ML estimates (not calculations):

[ML-r2SCAN] Y8P3AsSb4 [Amm2]: plasma frequency = 1.69 eV
[ML-r2SCAN] InCo4Y [F-43m]: plasma frequency = 3.60 eV
[ML-r2SCAN] V5RhFe6 [Immm]: plasma frequency = 3.56 eV
[ML-r2SCAN] Al2Zn10Y [Fmmm]: plasma frequency = 5.34 eV
[ML-r2SCAN+rVV10] SnCoNiS4 [Cmmm]: plasma frequency = 1.43 eV
[ML-r2SCAN] Zn16RuY2 [R3m]: plasma frequency = 3.07 eV
[ML-r2SCAN] RhFeZr2 [P4/mmm]: plasma frequency = 4.59 eV
[ML-r2SCAN] Ti5Bi2 [C2/m]: plasma frequency = 1.53 eV